- Ga0.25Al0.75P/In0.125Al0.8125Ga0.0625P heterojunction grown on GaP(001): ML-HSE06+SOC (remark: this method failed a lab check) valence-band offset (Al0.75Ga0.25P minus In0.125Al0.8125Ga0.0625P) -0.04 eV
- Al0.375In0.625As/Ga0.5625In0.4375As heterojunction grown on InP(001): ML-HSE06+SOC (remark: this method failed a lab check) valence-band offset (In0.625Al0.375As minus In0.4375Ga0.5625As) -0.19 eV
- ZnTe0.6875Se0.3125/MgSe0.9375S0.0625 heterojunction grown on InP(110): ML-HSE06+SOC (remark: this method failed a lab check) valence-band offset (ZnSe0.3125Te0.6875 minus MgS0.0625Se0.9375) 1.71 eV
- Si0.84375Ge0.0625Sn0.09375/Ge0.5Si0.5 heterojunction grown on Ge(110): ML-HSE06+SOC (remark: this method failed a lab check) valence-band offset (Si0.84375Ge0.0625Sn0.09375 minus Si0.5Ge0.5) -0.10 eV
- GaSb0.5As0.5/MgSe0.5625S0.4375 heterojunction grown on InP(001): ML-HSE06+SOC (remark: this method failed a lab check) valence-band offset (GaAs0.5Sb0.5 minus MgS0.4375Se0.5625) 2.37 eV
- GaP0.3125As0.6875/AlP heterojunction grown on InP(001): ML-HSE06+SOC (remark: this method failed a lab check) valence-band offset (GaAs0.6875P0.3125 minus AlP) 0.75 eV
- Ga0.875In0.125As/Ge heterojunction grown on In0.75Ga0.25P(001): ML-HSE06+SOC (remark: this method failed a lab check) valence-band offset (In0.125Ga0.875As minus Ge) -0.55 eV
- Sn/MgSe0.125S0.875 heterojunction grown on Zn0.125Cd0.875Se(001): ML-HSE06+SOC (remark: this method failed a lab check) valence-band offset (Sn minus MgS0.875Se0.125) 2.04 eV
- In0.8125Ga0.1875As0.6875P0.3125/InAs on InP(001): ML-HSE06+SOC (remark: this method failed a lab check) valence-band offset (In0.8125Ga0.1875As0.6875P0.3125 minus InAs) -0.22 eV
- Al0.875Ga0.125As0.9375P0.0625/AlAs on In0.25Al0.75Sb(001): ML-HSE06+SOC (remark: this method failed a lab check) valence-band offset (Al0.875Ga0.125As0.9375P0.0625 minus AlAs) 0.07 eV
- AlSb0.5625As0.4375/Al0.125In0.875P heterojunction grown on InP(001): ML-HSE06+SOC (remark: this method failed a lab check) valence-band offset (AlAs0.4375Sb0.5625 minus In0.875Al0.125P) 0.55 eV
- GaAs0.9375P0.0625/Si0.0625Ge0.9375 on Al0.8125Ga0.1875As(110): ML-HSE06+SOC (remark: this method failed a lab check) valence-band offset (GaAs0.9375P0.0625 minus Si0.0625Ge0.9375) -0.59 eV
- Ga0.875Al0.125P/Ga0.6875In0.3125P heterojunction grown on Al0.4375Ga0.5625P(001): ML-HSE06+SOC (remark: this method failed a lab check) valence-band offset (Al0.125Ga0.875P minus In0.3125Ga0.6875P) -0.23 eV
- ZnSe/In0.1875Ga0.8125As0.3125P0.6875 on GaAs(001): ML-HSE06+SOC (remark: this method failed a lab check) valence-band offset (ZnSe minus In0.1875Ga0.8125As0.3125P0.6875) -0.63 eV
- Ge0.75Si0.25/Hg0.125Mg0.875S0.5625Se0.4375 heterojunction grown on Si(001): ML-HSE06+SOC (remark: this method failed a lab check) valence-band offset (Si0.25Ge0.75 minus Hg0.125Mg0.875S0.5625Se0.4375) 2.00 eV
- CdS0.375Se0.625/In0.625Al0.375As on GaAs(110): ML-HSE06+SOC (remark: this method failed a lab check) valence-band offset (CdS0.375Se0.625 minus In0.625Al0.375As) -0.86 eV